None of the values below was calculated or measured; each is a machine-learned estimate of what the named method would yield. Some random noise has been added.

We report the surrogate HSE06 incremental interstitial binding energy for Mo at an interstitial site added to the AsV cluster in Ge (Fd-3m) (remark: all defects neutral) as about 3.27 eV.
In surrogate HSE06, the binding energy (drop in energy from two distant neutral defects to one neutral pair) associated with a single Ca atom replacing Si adjacent to one Bi atom in place of a host Si atom in SiGe, ordered as zinc blende (the real alloy is random) is about 1.18 eV.
Here the pair binding energy (neutral charge states, negative if unbound) for an interstitial Ag atom and one Y atom in place of a host Si atom side by side in SiGe, ordered as zinc blende (the real alloy is random) is given by surrogate HSE06 as 2.7 eV.
The complex binding energy (sum of the two neutral formation energies minus that of the neutral pair) obtained with surrogate HSE06 for the Se-on-Ge substitution and the Pt_i defect side by side in SiGe is 1.1 eV.
In the surrogate HSE06 description of a vacancy with four Te on neighbouring lattice sites in germanium after capturing the Cu interstitial, the neutral-interstitial binding energy is 1.3 eV.
Density functional theory with surrogate HSE06 puts the binding energy (cost of moving the two defects far apart, all species neutral) for Bi on the Ge sublattice immediately neighbouring Co at an interstitial site in SiGe (F-43m) at 0.0 eV.
The surrogate HSE06 number for the pair dissociation energy (energy needed to split the neutral pair into isolated neutral defects) of Fe at a site normally held by Ge as a nearest neighbour of the H_i defect in Ge (Fd-3m) is 1.9 eV.
If surrogate HSE06 is used for a dopant-vacancy complex of composition InMg2V in Si, the resulting total binding energy (neutral cluster relative to all its separate neutral parts, positive if bound) is 5.3 eV.
Density functional theory with surrogate HSE06 puts the defect-defect binding energy for Cu occupying one Ge site adjacent to a single Ba atom replacing Ge in Ge (remark: all defects neutral) at 2.19 eV.
What does surrogate HSE06 give for the binding energy (neutral pair relative to its separate neutral parts, positive if bound) of a substitutional Si atom immediately neighbouring an interstitial Ag atom in Ge (Fd-3m)? -0.2 eV.
If you need the neutral-pair binding energy (positive when the pair is more stable than its separate neutral parts) for SiGe containing a single Co atom replacing Si and one Ag atom in place of a host Si atom as nearest neighbours, surrogate HSE06 gives 0.5 eV.
Estimated neutral-pair binding energy (positive when the pair is more stable than its separate neutral parts) for a complex of a single Ti atom replacing Si and an extra vanadium atom between lattice sites at nearest-neighbour separation in Si (surrogate HSE06): about 1.7 eV.
